# Predictions of a model fitted to DFT for real and hypothetical materials (not first-principles results)

Calculations on Mg(0001) on Al2O3(01−12) (corundum structure) with ML-r2SCAN+rVV10 (remark: this method failed a lab check) yield a work of separation of 0.9 J/m2.
With ML-r2SCAN+rVV10, we obtain for K2Pb3C3O9F2 (No. 194) an enthalpy of formation of -1.9 eV atom⁻¹.
With ML-r²SCAN, we obtain for the Pt3Ga–AlP(001) interface a specific interface energy γ_i of 0.1 J/m2.
With ML-RPBE, we obtain for an AlPt3Si2(10-10) slab (No. 191) a ΔE_ads(CO) at the RPBE level of -0.6 eV.
With ML-r²SCAN, we obtain for LiSr2ReO6 (I4/m) an enthalpy of formation of -2.6 eV atom⁻¹.
Calculations on La35ScMo6O72 (P1) with ML-r²SCAN yield an enthalpy of formation of -3.4 eV atom⁻¹.
Calculations on Mg on Cu's site in Cu2In2Te3S (C2) (in the growth that favours it most) with ML-r2SCAN+rVV10 with HSE06 band edges (remark: further charges may be stable) yield a ΔH_f (E_F = E_VBM + E_g/2) of 0.8 eV.
Calculations on monoclinic HfO2(11-1) with a BaZrO3(100) overlayer with ML-r2SCAN+rVV10 (remark: this method failed a lab check) yield a work of separation of 1.8 J/m2.